Machine-learning estimates for known or invented materials (not simulated directly)

Calculations on a film of Zr₃Au on InAlAs₂ (001) with ML-r²SCAN with HSE06 band edges (remark: this method failed a lab check) yield an electron barrier of 0.39 eV. With ML-r²SCAN with HSE06 band edges, we obtain for ZrOs2 on Ge(111) (remark: this method failed a lab check) an electron barrier of 0.46 eV. Calculations on a film of LaSi on GaN (000-1) with ML-r²SCAN with HSE06 band edges (remark: this method failed a lab check) yield an electron barrier of 0.88 eV. Calculations on a film of Ta₅Si₃ on ZnO (000-1) with ML-r²SCAN with HSE06 band edges (remark: this method failed a lab check) yield an electron barrier of 0.02 eV. Calculations on a film of TaRh₃ on AlN (000-1) with ML-r²SCAN with HSE06 band edges (remark: this method failed a lab check) yield an electron barrier of 2.34 eV. With ML-r²SCAN with HSE06 band edges, we obtain for Hf5Sn3 on AlN(10-10) (remark: this method failed a lab check) an electron barrier of 2.40 eV. Calculations on a film of Ni on β-Ga₂O₃ (010) with ML-r²SCAN with HSE06 band edges (remark: this method failed a lab check) yield an electron barrier of 1.03 eV. Calculations on a film of ScPd₂Ga on ZnTe (001) with ML-r²SCAN with HSE06 band edges (remark: this method failed a lab check) yield an electron barrier of 0.91 eV. Calculations on a film of TaAl₃ on Si (100), with interfacial La with ML-r²SCAN with HSE06 band edges (remark: this method failed a lab check) yield an electron barrier of 0.24 eV. Calculations on a film of Zr₃In on InAlP₂ (110) with ML-r²SCAN with HSE06 band edges (remark: this method failed a lab check) yield an electron barrier of 0.89 eV. Calculations on CaSi on BAs(001) with ML-r²SCAN with HSE06 band edges (remark: this method failed a lab check) yield an electron barrier of 1.20 eV. Calculations on a film of TiNi₂Ga on AlGaN₂ (10-10) with ML-r²SCAN with HSE06 band edges (remark: this method failed a lab check) yield an electron barrier of 1.61 eV.